We used a machine-learned model to estimate what the named method would give for every value below; these are not calculations or measurements. Some random noise has been added.

ML-predicted HSE06 | Hf0.5Zr0.5O2 in hafnia's polar orthorhombic form, with Hf and Zr in alternate (001) planes with one H atom in an interstitial position sitting right next to the Bi-on-O substitution | neutral complex binding energy | 2.39 eV
Note that the ML-predicted HSE06 pair binding energy for the O-on-Se substitution in the first coordination shell of one Na atom adsorbed on the sheet in monolayer WSe2 (remark: all defects neutral) is 1.4 eV.
For a system consisting of the Nb_i defect immediately neighbouring Li at an interstitial site in LaAlO3, the ML-predicted HSE06 complex binding energy (sum of the two neutral formation energies minus that of the neutral pair) is 1.2 eV.
In ML-predicted HSE06, the neutral-pair binding energy (positive when the pair is more stable than its separate neutral parts) associated with zinc-blende ZnS containing a single B atom replacing Zn and the Cl_i defect as nearest neighbours is about 3.5 eV.
We consider a complex of the Si_O substitutional defect and a single Au atom replacing Ge at nearest-neighbour separation in GeO2 (P42/mnm), for which the ML-predicted HSE06 neutral complex binding energy is 3.88 eV.
Q: What is the ML-predicted HSE06 association energy (energy released on pairing, with all species neutral) for Sn at a site normally held by Ca and an extra C atom between lattice sites in adjacent positions in the CaF2 lattice? A: 4.58 eV.
Density functional theory with ML-predicted HSE06 puts the binding energy (neutral pair relative to its separate neutral parts, positive if bound) for the Ga_Y substitutional defect and Bi occupying one Y site in adjacent positions in the Y2O3 (Ia-3) lattice at 1.1 eV.
In ML-predicted HSE06, the neutral-pair binding energy associated with the nearest-neighbour pair of an interstitial H atom and Bi substituting for C in 4H-SiC is 0.1 eV.
For substitutional Li on the W site directly beside an extra Sc atom between lattice sites in WS2 (P63/mmc), the pair binding energy (neutral charge states, negative if unbound) expected from ML-predicted HSE06 is 3.72 eV.
ML-predicted HSE06 pair binding energy (neutral charge states, negative if unbound) for one P atom in place of a host C atom directly beside Cu on the Si sublattice in 4H-SiC: 3.4 eV.
Estimated pair binding energy (neutral charge states, negative if unbound) for the first-neighbour pair formed by one Al atom in an interstitial position and the C-on-As substitution in zinc-blende GaAs (ML-predicted HSE06): 1.55 eV.
If ML-predicted HSE06 is used for CdTe (F-43m) containing the Cu interstitial and a single Sn atom replacing Cd as nearest neighbours (remark: all defects neutral), the resulting pairwise binding energy is about 0.6 eV.
Result for the 1NN complex of a single Ta atom replacing Ge with an extra Na atom between lattice sites in GeO2 (P42/mnm) (remark: all defects neutral), ML-predicted HSE06 level, defect-defect binding energy: 0.4 eV.
The value we adopt for the ML-predicted HSE06 pair binding energy of bixbyite Y2O3 containing substitutional Ga on the Y site and the F_i defect as nearest neighbours (remark: all defects neutral) is 1.0 eV.
The value we adopt for the ML-predicted HSE06 pair binding strength (energy by which the neutral pair lies below its separate neutral constituents) of an interstitial Ta atom immediately neighbouring a vacancy left by a missing Zn atom in ZnS is 6.52 eV.
Here the binding energy (neutral pair relative to its separate neutral parts, positive if bound) for one Ru atom in place of a host Ca atom paired with a single Ti interstitial at nearest-neighbour distance in CaF2 (Fm-3m) is given by ML-predicted HSE06 as 4.2 eV.
